Estimates from a network trained on simulations for materials that may not exist (not simulated directly)

| formula | functional | remark | per-atom formation energy [eV atom⁻¹] |
|---|---|---|---|
| amorphous Co$_{72}$Fe$_{13}$B$_{9}$P$_{6}$ | ML-r2SCAN | a learned potential made the glass | 0.01 |
| amorphous Y$_{56}$Zn$_{8}$Te$_{36}$ | ML-r2SCAN+rVV10 | a learned potential made the glass | -0.96 |
| amorphous Zr$_{45}$Ni$_{13}$N$_{42}$ | ML-r2SCAN | a learned potential made the glass | -1.33 |
| amorphous La$_{0.33}$Bi$_{0.26}$Y$_{0.23}$Zr$_{0.18}$O$_{0.73}$N$_{0.573}$ | ML-r2SCAN+rVV10 | a learned potential made the glass | -2.35 |